Surrogate-model predictions

estimated r2SCAN+rVV10 gives Fm-3m yttrium nitride (100) covered by Pm-3m ZrRh3(100) (remark: this method failed a lab check: work of separation) a work per unit area to separate the interface into two free surfaces of 2.2 J/m^2. estimated r2SCAN+rVV10 predicts that silver(001)/lithium aluminate (100) (γ-LiAlO2 structure) (remark: this method failed a lab check: a work of adhesion's change between two substrates) has a reversible work per unit area to separate the interface into two free surfaces of 0.5 J/m^2. estimated r2SCAN+rVV10 predicts that Im-3m tantalum(100) covered by Pm-3m Cu3Au(100) has a work per unit area to separate the interface into two free surfaces of 3.89 J/m^2. estimated r2SCAN+rVV10 predicts that P4/nmm bismuth oxyfluoride (001) covered by I4/mcm dicobalt boride (211) (remark: this method failed a lab check: work of separation) has a work per unit area to separate the interface into two free surfaces of 0.88 J/m^2. estimated r2SCAN+rVV10 gives Cmme Pb2OClF(010) covered by P-3m1 SrMg2Sb2(0001) a work per unit area to separate the interface into two free surfaces of 0.38 J/m^2. estimated r2SCAN+rVV10 gives Fm-3m yttrium monoselenide (100) covered by Pmmn ruthenium diboride (110) a work per unit area to separate the interface into two free surfaces of 1.98 J/m^2. estimated r2SCAN+rVV10 gives Fm-3m rubidium fluoride (100) covered by Fd-3m LaNi2(100) (remark: this method failed a lab check: work of separation) a work per unit area to separate the interface into two free surfaces of 0.64 J/m^2. estimated r2SCAN+rVV10 predicts that P63/mmc tantalum disulfide (0001) covered by P-3m1 tantalum hemicarbide (0001) has a work per unit area to separate the interface into two free surfaces of 2.84 J/m^2. estimated r2SCAN+rVV10 gives Pnma yttrium fluoride (010) covered by P42/mnm ruthenium dioxide (100) (remark: this method failed a lab check: work of separation) a work per unit area to separate the interface into two free surfaces of 1.5 J/m^2. estimated r2SCAN+rVV10 predicts that I-42m V3S(110) on Fd-3m TiW(111) [bcc (111)] has a work per unit area to separate the interface into two free surfaces of 3.96 J/m^2. estimated r2SCAN+rVV10 gives Fm-3m Co(111) on Pnnm CaCl2(110) (remark: this method failed a lab check: work of separation) a work per unit area to separate the interface into two free surfaces of 0.56 J/m^2. estimated r2SCAN+rVV10 gives I41/a hafnium germanate (001) covered by Fm-3m lithium chloride (100) a work per unit area to separate the interface into two free surfaces of 0.86 J/m^2. estimated r2SCAN+rVV10 gives R-3m sodium yttrium sulfide (10-14) covered by P42/nmc hafnium oxide (001) a work per unit area to separate the interface into two free surfaces of 0.75 J/m^2. estimated r2SCAN+rVV10 predicts that P63/mmc technetium(10-11) covered by R-3m antimony(0001) has a work per unit area to separate the interface into two free surfaces of 2.24 J/m^2. estimated r2SCAN+rVV10 gives F-43m boron phosphide (110) covered by P63/mmc copper scandium oxide (10-10) a work per unit area to separate the interface into two free surfaces of 1.14 J/m^2. estimated r2SCAN+rVV10 gives Im-3 iridium triarsenide (110) covered by Fm-3m thorium(110) (remark: this method failed a lab check: work of separation) a work per unit area to separate the interface into two free surfaces of 3.7 J/m^2. estimated r2SCAN+rVV10 predicts that P4/mmm iron platinum (101) covered by P6222 niobium disilicide (10-11) has a work per unit area to separate the interface into two free surfaces of 3.64 J/m^2. estimated r2SCAN+rVV10 predicts that P63/mmc Ti(10-11) on P21/c Ba2TiO4(010) (remark: this method failed a lab check: work of separation) has a work per unit area to separate the interface into two free surfaces of 1.08 J/m^2. estimated r2SCAN+rVV10 gives I4/mmm WSi2(101) on P21/m MoTe2(001) a work per unit area to separate the interface into two free surfaces of 0.63 J/m^2. estimated r2SCAN+rVV10 gives I41/amd zirconium silicate (110) covered by Pmmn Ag3Sn(001) (remark: this method failed a lab check: work of separation) a work per unit area to separate the interface into two free surfaces of 0.46 J/m^2. estimated r2SCAN+rVV10 predicts that Cmcm tantalum monoboride (010) covered by P4/mmm PdHg(101) has a work per unit area to separate the interface into two free surfaces of 3.61 J/m^2. estimated r2SCAN+rVV10 predicts that Pnma palladium monogermanide (101) covered by I4/m Ta4N5(100) has a work per unit area to separate the interface into two free surfaces of 2.1 J/m^2. estimated r2SCAN+rVV10 predicts that I41/amd calcium chromate (110) covered by Fd-3m YIr2(111) (remark: this method failed a lab check: work of separation) has a work per unit area to separate the interface into two free surfaces of 1.97 J/m^2. estimated r2SCAN+rVV10 predicts that P-3m1 Ag2BaS2(10-11) covered by P63/mmc cobalt(0001) (remark: this method failed a lab check: work of separation) has a work per unit area to separate the interface into two free surfaces of 1.31 J/m^2.